Estimated by a model fitted to DFT

Formula  Method  Work of separation [J/m²]
I4/mmm Ba2PbO4(110) on F-43m InAs(110)  ML-estimated r²SCAN+rVV10  1.2
Zr(0001)/Ir3Si(001)  ML-estimated r²SCAN+rVV10  6